Properties predicted by machine learning for materials that may not exist (not calculations).

ML-r²SCAN+rVV10 with HSE06 band edges gives WSSe monolayer (Se side down)/thallium (0001) (remark: this method failed a lab check) an electron injection barrier of 0.53 eV.
ML-r²SCAN+rVV10 with HSE06 band edges predicts that monolayer α-In2Se3 (octahedral In down) on Y(0001) (remark: this method failed a lab check) has an electron injection barrier of 0.05 eV.
ML-r²SCAN+rVV10 with HSE06 band edges gives platinum disulfide monolayer/niobium (110) (remark: this method failed a lab check) an electron injection barrier of 1.89 eV.
ML-r²SCAN+rVV10 with HSE06 band edges gives monolayer ZrSe2 on TiC(100) (remark: this method failed a lab check) an electron injection barrier of 0.25 eV.
ML-r²SCAN+rVV10 with HSE06 band edges gives hafnium disulfide monolayer/hafnium ditelluride (remark: this method failed a lab check) an electron injection barrier of 0.26 eV.
ML-r²SCAN+rVV10 with HSE06 band edges gives monolayer Bi2Te3 on CoSi2(111) (remark: this method failed a lab check) an electron injection barrier of -0.57 eV.
ML-r²SCAN+rVV10 with HSE06 band edges predicts that indium monoselenide monolayer/platinum (111) (remark: this method failed a lab check) has an electron injection barrier of 0.65 eV.
ML-r²SCAN+rVV10 with HSE06 band edges gives gallium telluride monolayer/antimony (01-12) (remark: this method failed a lab check) an electron injection barrier of 0.65 eV.
ML-r²SCAN+rVV10 with HSE06 band edges predicts that gallium selenide monolayer/Cu3Au (111) (remark: this method failed a lab check) has an electron injection barrier of 0.77 eV.
ML-r²SCAN+rVV10 with HSE06 band edges predicts that gallium(II) sulfide monolayer/platinum (111) (remark: this method failed a lab check) has an electron injection barrier of 1.12 eV.
ML-r²SCAN+rVV10 with HSE06 band edges predicts that hafnium diselenide monolayer/aluminum (110) (remark: this method failed a lab check) has an electron injection barrier of 0.20 eV.
ML-r²SCAN+rVV10 with HSE06 band edges gives monolayer MoSe2 on Cu(111) (remark: this method failed a lab check) an electron injection barrier of 0.60 eV.
ML-r²SCAN+rVV10 with HSE06 band edges gives tungsten disulfide monolayer/niobium diselenide (remark: this method failed a lab check) an electron injection barrier of 1.75 eV.
ML-r²SCAN+rVV10 with HSE06 band edges gives MoSSe monolayer (Se side down)/aluminum (100) (remark: this method failed a lab check) an electron injection barrier of 0.85 eV.
ML-r²SCAN+rVV10 with HSE06 band edges gives gallium selenide monolayer/arsenic (0001) (remark: this method failed a lab check) an electron injection barrier of 0.97 eV.
ML-r²SCAN+rVV10 with HSE06 band edges gives monolayer Bi2Te3 on ZrSiS (remark: this method failed a lab check) an electron injection barrier of -0.26 eV.
ML-r²SCAN+rVV10 with HSE06 band edges predicts that antimony telluride monolayer/chromium (100) (remark: this method failed a lab check) has an electron injection barrier of -0.13 eV.
ML-r²SCAN+rVV10 with HSE06 band edges predicts that molybdenum disulfide monolayer/vanadium nitride (100) (remark: this method failed a lab check) has an electron injection barrier of 0.22 eV.
ML-r²SCAN+rVV10 with HSE06 band edges predicts that germanium selenide monolayer/silver (111) (remark: this method failed a lab check) has an electron injection barrier of 0.84 eV.
ML-r²SCAN+rVV10 with HSE06 band edges predicts that platinum ditelluride monolayer/platinum (110) (remark: this method failed a lab check) has an electron injection barrier of 1.02 eV.
ML-r²SCAN+rVV10 with HSE06 band edges predicts that h-BN monolayer/zirconium silicon sulfide (remark: this method failed a lab check) has an electron injection barrier of 3.70 eV.
ML-r²SCAN+rVV10 with HSE06 band edges predicts that germanium monosulfide monolayer/iridium (111) (remark: this method failed a lab check) has an electron injection barrier of 1.02 eV.
ML-r²SCAN+rVV10 with HSE06 band edges predicts that hafnium disulfide monolayer/iridium (100) (remark: this method failed a lab check) has an electron injection barrier of 0.67 eV.